Rough figures, taken from calculations and perturbed at random

We ran approximate HSE06 on the Zr-on-Hf substitution and the Ta_Hf substitutional defect on neighbouring sites in polar orthorhombic HfO2 and found that its association energy for Ta_Hf(-1) + Zr_Hf(0) → Ta_Hf–Zr_Hf(-1) is -0.29 eV.
We ran approximate HSE06 on the H interstitial in the first coordination shell of a vacancy left by a missing C atom in 4H-SiC and found that its binding energy of the +1 complex is 2.88 eV.
We ran approximate HSE06 on a nearest-neighbor pair of tungsten at a molybdenum site and a carbon atom occupying a sulfur site in 2H-MoS2 (P63/mmc) and found that its 0/-1 ionization level above the VBM is 0.7 eV.
When the nearest-neighbour pair of Cl on the O sublattice and a single Sc atom replacing Zr in monoclinic ZrO2 (P21/c) is calculated with approximate HSE06, the transition level above valence band (0/-1) is 5.13 eV.